Rough figures, taken from calculations and perturbed at random

Formula, Symmetry, Case, Method, Remark, Result
fluorite calcium fluoride, -, O at the F position (OF), approximate HSE06, -, trap level E_t − E_v (-1/0) 4.2 eV
ZB gallium arsenide, -, O–Sn complex (OAs–SnGa), approximate HSE06, -, "pairing energy (energy released on pairing) for p-type limit, E_F = E_v -0.34 eV"
monoclinic HZO, "Pc, monoclinic", "Si–Si complex (SiHf–SiHf), an ordered alloy", approximate HSE06, some electrons of Si_Hf–Si_Hf(-2) may be the host's own, trap level E_t − E_v (-2/0) 5.08 eV
monoclinic hafnium oxide, "P21/c, monoclinic", S–W complex (SO–WHf), approximate HSE06, S_O–W_Hf(+6) may not be converged; the host may rearrange around S_O–W_Hf(+6); a level of S_O–W_Hf may be missing, pairing energy (energy released on pairing) for S_O[+4] + W_Hf[+2] → (S_O–W_Hf)[+6] -1.42 eV
hafnon (hafnium silicate), -, Al–Si complex (AlSi–SiHf), approximate HSE06, Al_Si–Si_Hf can rearrange into a lower defect, pairing energy (energy released on pairing) for Al_Si[0] + Si_Hf[0] → (Al_Si–Si_Hf)[0] 0.88 eV
4H-silicon carbide, "P63mc, hexagonal", Al–Al complex (AlSi–AlSi), approximate HSE06, -, pairing energy (energy released on pairing) for Al_Si[-1] + Al_Si[0] → (Al_Si–Al_Si)[-1] 0.25 eV
zinc blende gallium phosphide, -, "Mn interstitial migration, q=+2, unpaired electrons: 5", approximate HSE06, -, 3D migration energy barrier E_m 0.8 eV
bcc niobium, -, Re–vacancy pair moving on the Nb sublattice, approximate r2SCAN, -, 3D migration energy barrier E_m 1.67 eV